Values estimated by a neural network (not calculations)

Se (selenium) (space group P3_121, #152), interstitial lithium atom; ML-HSE (remark: further charges may be stable); charge-state transition level (+/0) referenced to the VBM: 1.33 eV
Y4As2Se3 (space group Pbca), Br on Se's site; ML-HSE (remark: further charges may be stable); charge-state transition level (+/0) referenced to the VBM: 0.77 eV
In3CuP2Te2 (space group P-4m2, #115), nickel-for-copper substitution; ML-HSE (remark: further charges may be stable); charge-state transition level (+/0) referenced to the VBM: 0.35 eV
In6Sm2CaBa7O20 (space group P-1, #2), lanthanum-for-calcium substitution; ML-HSE (remark: further charges may be stable; 4f levels left out); charge-state transition level (+/0) referenced to the VBM: 3.59 eV